Estimated by a model fitted to DFT

When an Ag substitutional on Zn paired with the Co interstitial (Ag_Zn–Co_i) in cubic zinc monosulfide is calculated with ML-HSE06 hybrid DFT, the binding energy (positive if they attract) (Fermi level at the valence band's top) is 0.55 eV.
When a Mg substitutional on Al paired with a Sc substitutional on Al (Mg_Al–Sc_Al) in aluminium nitride is calculated with surrogate HSE06 hybrid DFT, the binding energy (positive if they attract) (Mg_Al(-1) + Sc_Al(0) → Mg_Al–Sc_Al(-1)) is 0 eV.
When diffusion of interstitial Fe in anatase titanium(IV) oxide (space group I4_1/amd) (q=+2) is calculated with surrogate r2SCAN meta-GGA, the migration barrier is 0.83 eV.
When a Be substitutional on Sn paired with a Zn substitutional on Sn (Be_Sn–Zn_Sn) in alpha-tin(II) oxide is calculated with surrogate HSE06 hybrid DFT, the binding energy (positive if they attract) (Be_Sn(0) + Zn_Sn(0) → Be_Sn–Zn_Sn(0)) is 0.29 eV.
When a C substitutional on O paired with a Na substitutional on Mg (C_O–Na_Mg) in magnesium monoxide is calculated with surrogate HSE06 hybrid DFT (remark: shallow levels aren't counted), the transition level above valence band (+1/0) is 2.73 eV.
When a S substitutional on C paired with a Ta substitutional on Si (S_C–Ta_Si) in 3C-carborundum (space group F-43m) is calculated with ML-predicted HSE06 hybrid DFT (remark: shallow levels aren't counted), the transition level below conduction band (+2/+1) is 0.3 eV.
We ran ML-predicted HSE06 hybrid DFT on Pd on Si's site next to interstitial Na in diamond cubic Si (space group Fd-3m) and found that its binding energy (positive if they attract) (Pd_Si(0) + Na_i(+1) → Pd_Si–Na_i(+1)) is 0.24 eV.
We ran surrogate HSE06 hybrid DFT on vacancy-mediated Be diffusion on the Y sublattice in rhombohedral yttrium oxide fluoride (space group R-3m) (q=-4) and found that its migration barrier is 2.3 eV.
We ran ML-predicted HSE06 hybrid DFT on Hf on Zr's site next to In on Zr's site in monoclinic ZrO2 (space group P21/c) and found that its binding energy (positive if they attract) (Hf_Zr(0) + In_Zr(0) → Hf_Zr–In_Zr(0)) is -0.02 eV.
We ran ML-HSE06 hybrid DFT on As on Zn's site next to Ge on Zn's site in wurtzite ZnO (space group P63mc) and found that its binding energy (positive if they attract) (As_Zn(+1) + Ge_Zn(+1) → As_Zn–Ge_Zn(+2)) is -0.21 eV.
We ran ML-HSE06 hybrid DFT on a Mn substitutional on Ga paired with an O vacancy (Mn_Ga–V_O) in β-gallium sesquioxide and found that its binding energy (positive if they attract) (Mn_Ga(0) + v_O(+2) → Mn_Ga–v_O(+2)) is 0.24 eV.
When S on O's site next to S on O's site in rhombohedral LaAlO3 (space group R-3c) is calculated with surrogate HSE06 hybrid DFT (remark: shallow levels aren't counted), the transition level above valence band (+2/0) is 2.04 eV.